Estimated by a model fitted to DFT

Calculations on C on La's site next to C on La's site in hexagonal La2O3 with surrogate HSE06 (remark: shallow levels aren't counted) yield a transition level above valence band (+5/+4) of 0.12 eV. Calculations on Cr at an interstitial site in the first coordination shell of the Ge_Si substitutional defect in 3C-SiC in F-43m with ML-estimated HSE06 (remark: shallow levels aren't counted) yield a thermodynamic +3/+2 level above the valence band of 0.18 eV. With ML-predicted HSE06, we obtain for the Se_O-N_i pair in cubic Y2O3 in Ia-3 (remark: shallow levels aren't counted) a ε(+5/+4) − E_V of 0.28 eV. With estimated HSE06, we obtain for Se substituting for O with an extra Co atom between lattice sites as its nearest neighbour in θ-Al2O3 in C2/m a charge-conserving binding energy for Se_O(0) + Co_i(+1) → Se_O–Co_i(+1) of 0.23 eV.